Surrogate-model predictions

Compound; Method; Remark; Work of separation W_sep [J/m²]
AlB2-type YSi2 (10-11)/Cs2S (100) interface; estimated r2SCAN+rVV10; this method failed a lab check: work of separation; 0.36
P63/mmc Pm(0001) on P-31m SrSb2O6(11-20); estimated r2SCAN+rVV10; this method failed a lab check: work of separation; 3.92
Ni3Sn4 (20-1)/NiAl (110) interface; estimated r2SCAN+rVV10; -; 2.61
LaZn5 (0001)/RuGa2 (001) interface; estimated r2SCAN+rVV10; this method failed a lab check: work of separation; 3.05
Hf5Ge3 (10-10)/Bi (01-12) interface; estimated r2SCAN+rVV10; -; 2.28
ErAs (100)/TiRu (100) interface; estimated r2SCAN+rVV10; -; 2.83
P4/mmm PdHg(101) on P63mc AlN(11-20); estimated r2SCAN+rVV10; this method failed a lab check: work of separation; 1.27
PtTe2 (0001)/TaSe3 (001) interface; estimated r2SCAN+rVV10; -; 0.37
I4/mmm ZrAl3(101) on Ia-3 Mg3P2(110); estimated r2SCAN+rVV10; this method failed a lab check: work of separation; 1.55
Pm-3m TmMg(110) on F-43m SiC(110); estimated r2SCAN+rVV10; this method failed a lab check: work of separation; 3.45
TiB (001)/IrO2 (101) interface; estimated r2SCAN+rVV10; -; 5.25
Mg2PN3 (100)/BaSb2O6 (11-20) interface; estimated r2SCAN+rVV10; -; 1.49
RuAl (110)/PbF2 (111) interface; estimated r2SCAN+rVV10; this method failed a lab check: work of separation; 0.88
MoC (10-10)/SrAg5 (0001) interface; estimated r2SCAN+rVV10; -; 2.7
Zr3O (0001)/Cs2GeF6 (111) interface; estimated r2SCAN+rVV10; this method failed a lab check: work of separation; 0.55
Fe (110)/ZnSe2 (110) interface; estimated r2SCAN+rVV10; this method failed a lab check: work of separation; 2.28
ZrC (100)/ZnSiN2 (010) interface; estimated r2SCAN+rVV10; this method failed a lab check: work of separation; 1.62
SrMg (110)/CrB4 (100) interface; estimated r2SCAN+rVV10; -; 2.73
CoPt (100)/SrZnO2 (001) interface; estimated r2SCAN+rVV10; this method failed a lab check: work of separation; 1.64
TaRu (101)/HfSi (110) interface; estimated r2SCAN+rVV10; -; 3.54
Pm-3m NiAl(110) on Pm-3m BaNbO3(100); estimated r2SCAN+rVV10; -; 1.86
ZrGe (001)/YNi2 (110) interface; estimated r2SCAN+rVV10; -; 3.16
Rh(111) on YB6(111) (calcium hexaboride structure); estimated r2SCAN+rVV10; this method has passed no lab check, and failed one on pairs that react; 3.69
Fm-3m ZrB12(110) on Fd-3m LaRu2(110); estimated r2SCAN+rVV10; -; 4.86